Surrogate-model predictions for possibly hypothetical materials

ZnCu<sub>2</sub>La<sub>2</sub> (Cmmm, No. 65) by ML-DFT (r2SCAN) => shear modulus 16 GPa
Pd<sub>2</sub>Ir<sub>6</sub>GaTi<sub>9</sub>La (P4/nmm, No. 129) by ML-DFT (r2SCAN) => shear modulus 62 GPa
NbCrSe<sub>4</sub> (P2/m, No. 10) by ML-r²SCAN+rVV10 => shear modulus 21 GPa
SnRuMn (Cmcm, No. 63) by ML-DFT (r2SCAN) => shear modulus 65 GPa
Ta<sub>3</sub>Se<sub>5</sub> (P1, No. 1) by ML-DFT (r2SCAN) => shear modulus 52 GPa
hafnium sesquioxide (P-4m2, No. 115) by ML-DFT (r2SCAN) => shear modulus 137 GPa
Ce4Ti3N (Pm-3m) by ML-DFT (r2SCAN) => shear modulus 37 GPa
Zn<sub>5</sub>Rh<sub>6</sub>Mn (Cmmm, No. 65) by ML-DFT (r2SCAN) => shear modulus 84 GPa
RuCdY<sub>5</sub>Ce<sub>6</sub> (P4/mmm, No. 123) by ML-DFT (r2SCAN) => shear modulus 26 GPa
La3IrGe3 (P63mc) by ML-DFT (r2SCAN) => shear modulus 32 GPa
As<sub>5</sub>NiGa<sub>4</sub> (P4/mmm, No. 123) by ML-DFT (r2SCAN) => shear modulus 33 GPa
Ga<sub>3</sub>Al<sub>7</sub>Ti<sub>5</sub>Te<sub>7</sub> (Ia-3d, No. 230) by ML-DFT (r2SCAN) => shear modulus 34 GPa
Pd<sub>4</sub>InMg<sub>7</sub>Hf (I-4m2, No. 119) by ML-DFT (r2SCAN) => shear modulus 34 GPa
Au<sub>5</sub>Ag<sub>2</sub>Pt<sub>2</sub> (P-1, No. 2) by ML-DFT (r2SCAN) => shear modulus 35 GPa
PdCo<sub>6</sub>La<sub>12</sub> (Im-3, No. 204) by ML-DFT (r2SCAN) => shear modulus 11 GPa
Pt9Mo3Al4 (Pmm2) by ML-DFT (r2SCAN) => shear modulus 99 GPa